Estimates, from a fitted model

For each compound: ML-estimated static relative permittivity; ML-estimated highest phonon frequency [THz]; ML-estimated volume per atom [Å³]; ML-estimated melting point [K]
Al0.94In0.06N, 9.5 23 10.73 2469
SrBaC2O6, 8.3 46 13.92 1347
Sr2Ti(GeO4)2, 20.6 27 14.37 1642
Nd0.03Y1.97O3, 12.0 18 14.99 2624
SrLaY2TaO8, 23.0 24 14.17 2439
Ba3MgTa0.2Nb1.8O9, 31.8 24 13.59 2172
Sr5Ta2.62Nb1.38O15, 33.8 27 13.40 2046
Ca7Ti4Zn3Si2O14, 16.9 23 12.81 1836